Neural-network predictions for materials that may not exist (not first-principles results).

ML-DFT (r2SCAN) predicts that LaCo4Al [#187] has a spin polarisation of the current of 48 %.
ML-r²SCAN + SOC gives FeAl15Sb12As4 [#160] a spin-orbit-induced spin splitting in the valence band of 0.04 meV.